formula; symmetry; system; theory; result
Zr₄NaN₅; Immm, #71; (0 1 0) surface plane; ML-r2SCAN meta-GGA; adsorption energy of H by r2SCAN -0.24 eV
ordered Ba₀.₅Sr₀.₅InGe; P-3m1, #164; (0001) surface plane; ML-RPBE; adsorption energy of H by RPBE -0.22 eV
Sr₂AlIn₂FeSi₂Pd₄; C2/m, #12; (1 1 2) surface plane; ML-r2SCAN meta-GGA; adsorption energy of O by r2SCAN -1.53 eV
RhPtCuHf; Pmmn, #59; (0 0 1) surface plane; ML-RPBE; adsorption energy of N by RPBE 0.34 eV
Al₃Mn₆SrSi₂₉; P1, #1; (1 1 0) surface plane; ML-r2SCAN meta-GGA; adsorption energy of F by r2SCAN -1.80 eV
Ru₆Ti₅Sb₃; R3m, #160; (0001) surface plane; an ML model of the study of adsorption in HSE06 (starting from r²SCAN's structures); adsorption energy of H2O by HSE06 -0.90 eV
In₂AuBa; Cmcm, #63; (0 1 1) surface plane; ML-RPBE; adsorption energy of H by RPBE 0.08 eV
InFe₃O₆; P4₂/n, #86; (1 0 0) surface plane; ML-RPBE; adsorption energy of S by RPBE 0.33 eV
Sc₄CPSe₂; P2/m, #10; (1 0 0) surface plane; ML-RPBE; adsorption energy of N by RPBE -0.39 eV
SrSi₅O₈; I-4m2, #119; (0 0 1) surface plane; an ML model of the study of adsorption in HSE06 (starting from r²SCAN's structures); adsorption energy of H by HSE06 -0.09 eV
FeGaIrO6; P-31c; (0001) surface; an ML model of the study of adsorption in HSE06+D4 (starting from r²SCAN's structures); adsorption energy of NH3 by HSE06+D4 -1.52 eV
Pd₄LaP₂; P4₂/mnm, #136; (1 0 0) surface plane; ML-r2SCAN meta-GGA; adsorption energy of H by r2SCAN -0.42 eV
Sr2RuO4; P21/c; (010) surface; ML-r2SCAN meta-GGA; adsorption energy of OH by r2SCAN -0.55 eV
ZnMgLa; P-62m, #189; (11-21) surface plane; ML-RPBE; adsorption energy of H by RPBE -0.67 eV
SeNi2Te3; P21/m; (10-1) surface; an ML model of the study of adsorption in HSE06 (starting from r²SCAN's structures); adsorption energy of S by HSE06 0.69 eV
CCo₂; P6/mmm, #191; (10-11) surface plane; ML-RPBE; adsorption energy of H by RPBE -0.35 eV